triclinic CaSn2F6 (No. 2), F_i defect, in the growth that favours it most
functional: ML-r2SCAN+rVV10 with HSE06 band edges
remark: further charges may be stable
formation energy with the Fermi level at midgap: 0.65 eV

hexagonal ordered Ga0.75Al0.25Se (No. 186), V_Se defect, in the growth that favours it most
functional: ML-r2SCAN with HSE06 band edges
remark: further charges may be stable
formation energy with the Fermi level at midgap: 1.73 eV

trigonal CaCu2SnS4 (No. 152), Co_Cu defect, in the growth that favours it most
functional: ML-r2SCAN with HSE06 band edges
remark: further charges may be stable
formation energy with the Fermi level at midgap: 0.51 eV

monoclinic Ag2ZrTe3 (No. 12), Te_i defect, in the growth that favours it most
functional: ML-r2SCAN with HSE06 band edges
remark: further charges may be stable
formation energy with the Fermi level at midgap: 1.67 eV

monoclinic Li5ReO6 (No. 12), Cr_Li defect, in the growth that favours it most
functional: ML-r2SCAN with HSE06 band edges
remark: further charges may be stable
formation energy with the Fermi level at midgap: -1.99 eV

BiAl2Se4 (P4/nnc), N on Se's site, in the growth that favours it most
functional: ML-r2SCAN+rVV10 with HSE06 band edges
remark: further charges may be stable
formation energy with the Fermi level at midgap: 2.01 eV

monoclinic TbCuS2 (No. 14), F_i defect
functional: an ML model of the study of a defect (r2SCAN+rVV10, against HSE06's band edges)
remark: further charges may be stable
defect formation enthalpy at mid-gap EF under the growth conditions most favourable to the defect: 1.46 eV

FeGe4P4 (P1), interstitial H
functional: an ML model of the study of a defect (r2SCAN+rVV10, against HSE06's band edges)
remark: further charges may be stable
defect formation enthalpy at mid-gap EF under the growth conditions most favourable to the defect: 1.27 eV

trigonal Ba4Ta2O9 (No. 150), Ho_O defect, in the growth that favours it most
functional: ML-r2SCAN with HSE06 band edges
remark: further charges may be stable
formation energy with the Fermi level at midgap: 1.31 eV

cubic Rb3OI (No. 221), V_O defect, in the growth that favours it most
functional: ML-r2SCAN+rVV10 with HSE06 band edges
remark: further charges may be stable
formation energy with the Fermi level at midgap: 0.25 eV

TiSn2MoO9 (Cmcm), Cl on O's site, in the growth that favours it most
functional: ML-r2SCAN with HSE06 band edges
remark: further charges may be stable
formation energy with the Fermi level at midgap: 0.73 eV

tetragonal Cu2GaAlTe4 (No. 82), V_Te defect, in the growth that favours it most
functional: ML-r2SCAN+rVV10 with HSE06 band edges
remark: further charges may be stable
formation energy with the Fermi level at midgap: 2.51 eV

monoclinic AgZnPO4 (No. 14), N_O defect, in the growth that favours it most
functional: ML-r2SCAN with HSE06 band edges
remark: further charges may be stable
formation energy with the Fermi level at midgap: 4.11 eV

tetragonal AgMg2GaSe4 (No. 121), Ni_Mg defect, in the growth that favours it most
functional: ML-r2SCAN with HSE06 band edges
remark: further charges may be stable
formation energy with the Fermi level at midgap: 0.52 eV

orthorhombic Ca2C3 (No. 58), N_i defect
functional: an ML model of the study of a defect (r2SCAN, against HSE06's band edges)
remark: further charges may be stable
defect formation enthalpy at mid-gap EF under the growth conditions most favourable to the defect: 2.89 eV

rhombohedral HgCdTeSe (No. 160), Ho_Hg defect, in the growth that favours it most
functional: ML-r2SCAN+rVV10 with HSE06 band edges
remark: further charges may be stable
formation energy with the Fermi level at midgap: 1.15 eV